WSe₂ in C2/m, no. 12, (201̄) slab
functional: ML-RPBE
CO adsorption energy (RPBE): -0.20 eV

Sm₂Ni₁₂Si₇ in P6̄, no. 174, (101̄0) slab
functional: an ML model of the study of adsorption in HSE06 (starting from r2SCAN's structures)
ΔE_ads(CO) at the HSE06 level: -1.76 eV

Ho₄TeSe₃ in P6₃/mmc, no. 194, (101̄2) slab
functional: an ML model of the study of adsorption in HSE06 (starting from r2SCAN's structures)
S adsorption energy (HSE06): -2.89 eV

RhCuGa₂ in Cmme, no. 67, (010) slab
functional: ML-r²SCAN
E_ads of H₂O (r2SCAN): -0.35 eV

ReN₂H in Pmn2₁, no. 31, (110) slab
functional: ML-r²SCAN
O adsorption energy (r2SCAN): -0.40 eV

Y₄CBi₂ in I4/mmm, no. 139, (314) slab
functional: an ML model of the study of adsorption in HSE06 (starting from r2SCAN's structures)
H adsorption energy (HSE06): -1.06 eV

Mg2Pd4CdSb in Pbam, (201) surface
functional: ML-RPBE
E_ads(Cl) from RPBE: -1.10 eV

InYFe₂O₆ in Pmc2₁, no. 26, (010) slab
functional: ML-RPBE
E_ads(H) from RPBE: -0.82 eV

Ca25Si2Ge3Te25 in C2/m, (010) surface
functional: ML-RPBE
E_ads(H) from RPBE: -0.28 eV

Ac₆Y₂Zr₃Ni₆O₃ in Fm3̄m, no. 225, (110) slab
functional: ML-r²SCAN
H adsorption energy (r2SCAN): -1.03 eV

TaWFe₄ in F4̄3m, no. 216, (311) slab
functional: an ML model of the study of adsorption in HSE06+D4 (starting from r2SCAN's structures)
adsorption energy E_ads of OH calculated using HSE06 with the D4 dispersion correction: -1.89 eV

BaRh in Cmcm, no. 63, (010) slab
functional: ML-RPBE
E_ads(S) from RPBE: -2.43 eV

Mg3PdGa in Pmmn, (111) surface
functional: ML-r²SCAN
N adsorption energy (r2SCAN): -0.40 eV

MgS2O6Cl2 in P-3, (0001) surface
functional: ML-r²SCAN
H adsorption energy (r2SCAN): 1.33 eV

YPdCu₄ in F4̄3m, no. 216, (110) slab
functional: an ML model of the study of adsorption in HSE06+D4 (starting from r2SCAN's structures)
E_ads(H) from HSE06+D4: -0.79 eV

La₈GaGe₂ in C2/m, no. 12, (100) slab
functional: ML-RPBE
CH₃ adsorption energy (RPBE): 0.16 eV